C8H13Br2NO (space group P1, no. 1) was studied in ML-r2SCAN+rVV10, where its hole mass equals 8.2 m_e.
Rb2CaH4 (001) on a Cu3Al (021) substrate was studied in ML-r2SCAN+rVV10 (remark: this method failed a lab check), where its work of separation equals 0.88 J/m².
Within ML-r2SCAN+rVV10, amorphous Si71Sn15W14 oxide (remark: a learned potential made the glass) is found to have a formation energy of -2.62 eV/atom.
Y4PtAg3 (space group Pmm2) was studied in ML-r2SCAN, where its plasma frequency equals 3.50 eV.